Formula; Symmetry; Functional; Predicted E_gap [eV]
FrTaAs₂O₈; C2/m, No. 12; ML-HSE06 hybrid DFT; 4.86
AlPb₄Sb₃O₁₃; R3m, No. 160; ML-HSE06 hybrid DFT; 2.37
NaHfAsSe; R3m; ML-HSE06 hybrid DFT; 0.99
divanadium pentoxide; Imm2, No. 44; ML-HSE06 hybrid DFT; 2.76
Cs3Mo2O8H; C2/m; ML-HSE06 hybrid DFT; 5.79
ZrSPo₂; P2₁/m, No. 11; ML-GW (G0W0@HSE06); 0.30
Ga₅Cd₅Lu₂La₃Te₂₀; P-1, No. 2; ML-DD-r²SCANH with spin-orbit coupling; 1.60
Na2TaNbO4; Pm; ML-HSE06 with spin-orbit coupling; 1.29